Q: What does ML-HSE06 give for a Fe_In center in orthorhombic In2CaSe4 (space group Cccm, no. 66) (remark: further charges may be stable)?
A: The (0/-1) CTL above the VBM is 1.18 eV.